Calculated results with some random noise added

approximate HSE run on 2H-AlN, Ga_Al–Ti_Al center finished: E_bind (energy released on pairing) for neutral defects = 0.52 eV
approximate HSE run on monoclinic HfO2 (No. 14), La_Hf–Cu_i center finished: E_bind (energy released on pairing) for La_Hf′ + Cu_i^• → (La_Hf–Cu_i)^× = 0.32 eV
approximate HSE run on zinc-blende GaAs (F-43m), Cu on Ga's site next to O on As's site finished: E_bind (energy released on pairing) for neutral defects = 1.75 eV
approximate HSE run on β-Ga2O3, C_O–Ge_Ga center (remark: the host may rearrange around C_O–Ge_Ga(+7); C_O–Ge_Ga(+7) may not be converged; C_O–Ge_Ga(+5) may not be converged; the host may rearrange around C_O–Ge_Ga(+5)) finished: (7+/5+) thermodynamic transition level above the valence band edge = 1.16 eV
approximate r²SCAN run on orthorhombic NiSi (No. 62), migration of the Nb_Ni–V_Ni pair finished: migration energy along [0 1 0] = 1.54 eV
approximate HSE run on alpha-quartz SiO2 (No. 154), B_Si–Mg_Si center (remark: B_Si–Mg_Si(-3) may not be converged) finished: (2−/3−) thermodynamic transition level above the valence band edge = 5.3 eV
approximate r²SCAN run on monoclinic ZrO2 (No. 14), migration of the N interstitial, 3+ charge state finished: ΔEm for migration in the (1 0 0) plane = 2.09 eV
approximate HSE run on InGaZnO4 (No. 10), W_In defect, an ordered alloy finished: (2+/+) thermodynamic transition level above the valence band edge = 2.76 eV
approximate HSE run on HfZrO4 (Pc), Al on Zr's site next to Ga on Hf's site, an ordered alloy (remark: the host may rearrange around Al_Zr–Ga_Hf(0)) finished: (0/2−) thermodynamic transition level above the valence band edge = 1.49 eV
approximate HSE run on c-Si, Te_Si–Zn_Si center finished: E_bind (energy released on pairing) for Fermi energy at the conduction band edge = 1.76 eV
approximate HSE run on zinc-blende CdTe, Ga_Cd–Ga_Cd center finished: E_bind (energy released on pairing) for Ga_Cd^• + Ga_Cd^• + 2 e⁻ → (Ga_Cd–Ga_Cd)^× = 0.13 eV
approximate HSE run on zinc-blende BN (No. 216), migration of the Br interstitial, 1+ charge state finished: E_mig for 3D diffusion = 5.7 eV
approximate r²SCAN run on rhombohedral YOF (No. 166), migration of the Mn interstitial, 3+ charge state, unpaired electrons: 4 (remark: r2SCAN's barrier changed by +0.32 eV from the smaller supercell to the larger, so it may not be converged in the cell's size; In r2SCAN a form with the displaced host atom further from the guest, or the host further rearranged, lies up to 0.4 eV below the lowest compact form; In r2SCAN the search met a form with two or more host atoms on other elements' sites, 2.9 eV under the path's top; The r2SCAN search in 96 sites also met a path whose top is at only about 2.0 eV; The lowest form's or the saddle's largest moves, in the smaller cell and then in HSE06, add up to over 0.8 Å, so HSE06's value is less sure) finished: ΔEm for migration in the (0 0 1) plane = 2.62 eV
approximate HSE run on 4H-SiC (No. 186), B_Si–O_i center (remark: B_Si–O_i can rearrange into a lower defect) finished: E_bind (energy released on pairing) for neutral defects = 1.93 eV
approximate HSE run on wurtzite ZnO, Ga_Zn–Si_Zn center finished: E_bind (energy released on pairing) for Fermi energy at the conduction band edge = -1.05 eV
approximate HSE run on Cu2O (No. 224), Mg_Cu defect (remark: the host may rearrange around Mg_Cu(-1)) finished: (0/−) thermodynamic transition level above the valence band edge = 1.64 eV
approximate HSE run on alpha-Al2O3 (No. 167), N_O–V_Al center (remark: N_O–v_Al(+1) can rearrange into a lower defect; N_O–v_Al can rearrange into a lower defect) finished: (+/0) thermodynamic transition level above the valence band edge = 2.2 eV
approximate r²SCAN run on α-quartz GeO2 (No. 152), migration of the Ru interstitial, 1+ charge state, unpaired electrons: 3 finished: migration energy along [0 0 1] = 0.21 eV
approximate HSE run on hexagonal La2O3 (No. 164), N_O–Zr_La center (remark: the host may rearrange around N_O–Zr_La(+5); N_O–Zr_La(+5) may not be converged) finished: (5+/3+) thermodynamic transition level below the conduction band edge = 3.86 eV
approximate HSE run on zinc-blende SiGe (No. 216), As_Si–B_Si center, an ordered alloy (remark: As_Si–B_Si(0) can rearrange into a lower defect; B_Si(-1) can rearrange into a lower defect) finished: E_bind (energy released on pairing) for As_Si^• + B_Si′ → (As_Si–B_Si)^× = 0.8 eV
approximate HSE run on rock-salt MgO, Ti_Mg–V_Mg center finished: E_bind (energy released on pairing) for Ti_Mg^• + V_Mg′′ → (Ti_Mg–V_Mg)′ = 1.11 eV
approximate HSE run on C (No. 227), As_C–Si_C center finished: E_bind (energy released on pairing) for As_C^• + Si_C^× → (As_C–Si_C)^• = -2.02 eV
approximate HSE run on wurtzite BeO, V_O–V_O center finished: (+/0) thermodynamic transition level above the valence band edge = 4.01 eV
approximate HSE run on β-Si3N4 (P63/m), Ge on Si's site next to Si on N's site (remark: Ge_Si–Si_N can rearrange into a lower defect) finished: E_bind (energy released on pairing) for Ge_Si^× + Si_N^•• + h⁺ → (Ge_Si–Si_N)^••• = 2.78 eV
approximate r²SCAN run on bulk 2H-MoS2 (No. 194), migration of the B interstitial, 1- charge state finished: ΔEm for migration in the (0 0 1) plane = 0.92 eV
approximate HSE run on bixbyite In2O3, Hf_In–N_O center (remark: Hf_In–N_O(+3) has rearranged away from the named sites) finished: E_bind (energy released on pairing) for Hf_In^• + N_O^•• → (Hf_In–N_O)^••• = -0.61 eV
approximate HSE run on garnet Y3Al5O12 (No. 230), migration of the Ga interstitial, 3+ charge state finished: E_mig for 3D diffusion = 1.1 eV
approximate HSE run on fluorite CaF2, Na_Ca–F_i center finished: (−/2−) thermodynamic transition level above the valence band edge = 2.82 eV
approximate HSE run on alpha-Ge, Bi_Ge–P_Ge center finished: E_bind (energy released on pairing) for Bi_Ge^• + P_Ge^• + 2 e⁻ → (Bi_Ge–P_Ge)^× = 0.97 eV
approximate HSE run on rutile SnO2 (P42/mnm), F on O's site next to Sb on Sn's site finished: E_bind (energy released on pairing) for Fermi energy at the conduction band edge = -0.4 eV